Surrogate-model predictions

ML-predicted r²SCAN+rVV10 predicts that the Y$_{2}$C(0001)/TiTe$_{2}$(0001) interface has a work per unit area to separate the interface into two free surfaces of 2.6 J/m2. ML-predicted r²SCAN+rVV10 predicts that Pbcn W2C(010) on P-3m1 ZrTe2(0001) has a work per unit area to separate the interface into two free surfaces of 1.7 J/m2.